Machine-learning estimates:

InAlAs (25% In)/InAlAs (18.75% In), strained to GaAs (001)
functional: ML-HSE06 + SOC
remark: this method failed a lab check
VBO (In0.25Al0.75As − In0.1875Al0.8125As): 0.06 eV

InGaSb (25% In)/AlAsSb (12.5% Sb), strained to InP (001)
functional: ML-HSE06 + SOC
remark: this method failed a lab check
VBO (In0.25Ga0.75Sb − AlAs0.875Sb0.125): 1.23 eV

InAsSb (25% Sb)/InAsSb (12.5% Sb), strained to InP (001)
functional: ML-HSE06 + SOC
remark: this method failed a lab check
VBO (InAs0.75Sb0.25 − InAs0.875Sb0.125): 0.16 eV

In0.25Al0.125Ga0.625As/GaAs, strained to GaAs (001)
functional: ML-HSE06 + SOC
remark: this method failed a lab check
VBO (In0.25Al0.125Ga0.625As − GaAs): 0.03 eV

InGaAs (18.75% In)/HgMgS (18.75% Hg), strained to InP (110)
functional: ML-HSE06 + SOC
remark: this method failed a lab check
VBO (In0.1875Ga0.8125As − Hg0.1875Mg0.8125S): 1.82 eV

HgMgS (6.25% Hg)/HgZnS (50% Hg), strained to GaAs (110)
functional: ML-HSE06 + SOC
remark: this method failed a lab check
VBO (Hg0.0625Mg0.9375S − Hg0.5Zn0.5S): -1.02 eV

InAlN (31.25% In)/ZnO, strained to ZnO (0001)
functional: ML-HSE06 + SOC
remark: this method failed a lab check
VBO (In0.3125Al0.6875N − ZnO): -0.12 eV

AlAsP (93.75% P)/In0.25Ga0.75As0.5625Sb0.4375, strained to GaP (001)
functional: ML-HSE06 + SOC
remark: this method failed a lab check
VBO (AlAs0.0625P0.9375 − In0.25Ga0.75As0.5625Sb0.4375): -1.93 eV

SiGe (75% Ge)/InAlAs (31.25% In), strained to InP (001)
functional: ML-HSE06 + SOC
remark: this method failed a lab check
VBO (Si0.25Ge0.75 − In0.3125Al0.6875As): 0.83 eV

In0.125Ga0.875As0.125Sb0.875/MgS on InP(001)
functional: ML-HSE06 + SOC
remark: this method failed a lab check
VBO (In0.125Ga0.875As0.125Sb0.875 − MgS): 2.54 eV

SiGe (90.625% Ge)/SiGe (12.5% Ge), strained to GaAs (001)
functional: ML-HSE06 + SOC
remark: this method failed a lab check
VBO (Si0.09375Ge0.90625 − Si0.875Ge0.125): 0.46 eV

AlSb/Hg0.625Zn0.0625Cd0.3125Se, strained to InAs0.625Sb0.375 (001)
functional: ML-HSE06 + SOC
remark: this method failed a lab check
VBO (AlSb − Hg0.625Zn0.0625Cd0.3125Se): 0.43 eV

In0.3125Al0.4375Ga0.25As/InAlP (25% In), strained to InAs0.4375P0.5625 (110)
functional: ML-HSE06 + SOC
remark: this method failed a lab check
VBO (In0.3125Al0.4375Ga0.25As − In0.25Al0.75P): 0.38 eV

In0.5Ga0.5P/InP on GaAs(110)
functional: ML-HSE06 + SOC
remark: this method failed a lab check
VBO (In0.5Ga0.5P − InP): -0.25 eV

InP/GaAsP (6.25% P), strained to GaAs (001)
functional: ML-HSE06 + SOC
remark: this method failed a lab check
VBO (InP − GaAs0.9375P0.0625): -0.26 eV

In0.25Al0.75P/InAs0.3125P0.6875 on InP(001)
functional: ML-HSE06 + SOC
remark: this method failed a lab check
VBO (In0.25Al0.75P − InAs0.3125P0.6875): -0.30 eV